Estimated by a model fitted to DFT

Calculations on HfSiO4(110) [I41/amd] with a TbTe(100) [Fm-3m] overlayer with surrogate r²SCAN+rVV10 (remark: this method failed a lab check: work of separation) yield a work of separation of 0.6 J/m².
With surrogate r²SCAN+rVV10, we obtain for LiTl(111) [Pm-3m] with a PaAs(100) [Fm-3m] overlayer a work of separation of 1.2 J/m².
With surrogate r²SCAN+rVV10, we obtain for TiTe2(0001) [P-3m1] with a Fe2B(211) [I4/mcm] overlayer a work of separation of 1 J/m².
Calculations on Au(001) on PdSi(011) (MnP structure) with surrogate r²SCAN+rVV10 (remark: this method has passed no lab check, and failed one on pairs that react) yield a work of separation of 2.5 J/m².
Calculations on CdSe(100) [F-43m] with a SrSe(100) [Fm-3m] overlayer with surrogate r²SCAN+rVV10 yield a work of separation of 0.7 J/m².
With surrogate r²SCAN+rVV10, we obtain for P42/mnm Ti2N(210) on P4/mbm V3B2(100) a work of separation of 5.5 J/m².
Calculations on LaN(100) [Fm-3m] with a HfN(100) [Fm-3m] overlayer with surrogate r²SCAN+rVV10 (remark: this method failed a lab check: work of separation) yield a work of separation of 2 J/m².
With surrogate r²SCAN+rVV10, we obtain for FeSe2(001) [Pnnm] with a Si2N2O(100) [Cmc21] overlayer a work of separation of 2.1 J/m².
With surrogate r²SCAN+rVV10, we obtain for Pm-3m SrTl(100) on I4/m Ba2CaWO6(001) (remark: this method failed a lab check: work of separation) a work of separation of 2 J/m².
Calculations on KN3(112) [I4/mcm] with a Pd3Sn(100) [Pm-3m] overlayer with surrogate r²SCAN+rVV10 (remark: this method failed a lab check: work of separation) yield a work of separation of 0.7 J/m².
With surrogate r²SCAN+rVV10, we obtain for R-3m Bi3Se4(0001) on P2/c YTaO4(010) (remark: this method failed a lab check: work of separation) a work of separation of 0.3 J/m².
With surrogate r²SCAN+rVV10, we obtain for Pm-3m ZrRh3(100) on F-43m TiPtGe(110) (remark: this method failed a lab check: work of separation) a work of separation of 4.3 J/m².
Calculations on CuS2(100) [Pa-3] with a PtSi(100) [Pnma] overlayer with surrogate r²SCAN+rVV10 yield a work of separation of 1.2 J/m².
With surrogate r²SCAN+rVV10, we obtain for ZnO(10-10) [P63mc] with a Sn(110) [I41/amd] overlayer (remark: this method failed a lab check: work of separation) a work of separation of 1 J/m².
Calculations on Sc(0001) on a zinc blende-structured BN(110) substrate with surrogate r²SCAN+rVV10 (remark: this method failed its lab check) yield a work of separation of 2.6 J/m².
With surrogate r²SCAN+rVV10, we obtain for Pt3Sn(111) on a TaSi2(0001) substrate (remark: this method has passed no lab check, and failed one on pairs that react) a work of separation of 3.9 J/m².
With surrogate r²SCAN+rVV10, we obtain for ThN(100) [Fm-3m] with an YCu5(0001) [P6/mmm] overlayer a work of separation of 2.2 J/m².
With surrogate r²SCAN+rVV10, we obtain for NbB(010) [Cmcm] with a Ta2C(01-11) [P-3m1] overlayer a work of separation of 4.2 J/m².
Calculations on Co(0001) on a CaTiO3(100) substrate with surrogate r²SCAN+rVV10 (remark: this method failed a lab check: a work of adhesion's change between two substrates) yield a work of separation of 1.3 J/m².
With surrogate r²SCAN+rVV10, we obtain for ZnSnAs2(110) [I-42d] with a MnSb(10-11) [P63/mmc] overlayer (remark: this method failed a lab check: work of separation) a work of separation of 1.3 J/m².
Calculations on MgO2H2(0001) [P-3m1] with a VTc(111) [Pm-3m] overlayer with surrogate r²SCAN+rVV10 (remark: this method failed a lab check: work of separation) yield a work of separation of 0.9 J/m².
With surrogate r²SCAN+rVV10, we obtain for LaRh2(100) [Fd-3m] with a Cs(100) [Im-3m] overlayer a work of separation of 1 J/m².
Calculations on LiBr(110) [Fm-3m] with a GaN(110) [F-43m] overlayer with surrogate r²SCAN+rVV10 yield a work of separation of 0.7 J/m².
With surrogate r²SCAN+rVV10, we obtain for PtCoO2(0001) [R-3m] with a Co(10-10) [P63/mmc] overlayer a work of separation of 5.2 J/m².
Calculations on CdSe(110) [F-43m] with a RbHgF3(110) [Pm-3m] overlayer with surrogate r²SCAN+rVV10 yield a work of separation of 0.9 J/m².
With surrogate r²SCAN+rVV10, we obtain for I-4 ZnGa2Te4(100) on I-42d CdGeAs2(100) a work of separation of 1.2 J/m².
With surrogate r²SCAN+rVV10, we obtain for AlInN2(100) [Pmc21] [wurtzite (11-20)] with a SiGe(110) [F-43m] overlayer a work of separation of 2.2 J/m².
Calculations on PbTiO3(110) [Pm-3m] with a PdSe(001) [P42/mbc] overlayer with surrogate r²SCAN+rVV10 yield a work of separation of 0.7 J/m².
With surrogate r²SCAN+rVV10, we obtain for Al(111) on NiSi2(110) (fluorite structure) (remark: this method has passed no lab check, and failed one on pairs that react) a work of separation of 2 J/m².
With surrogate r²SCAN+rVV10, we obtain for SrMg2As2(0001) [P-3m1] with a Ge(111) [Fd-3m] overlayer a work of separation of 1.2 J/m².
With surrogate r²SCAN+rVV10, we obtain for Y3TaO7(010) [C2221] with an YRh2(100) [Fd-3m] overlayer (remark: this method failed a lab check: work of separation) a work of separation of 2.4 J/m².
With surrogate r²SCAN+rVV10, we obtain for Ta6S(100) [C2/c] with a NbB(010) [Cmcm] overlayer a work of separation of 4.1 J/m².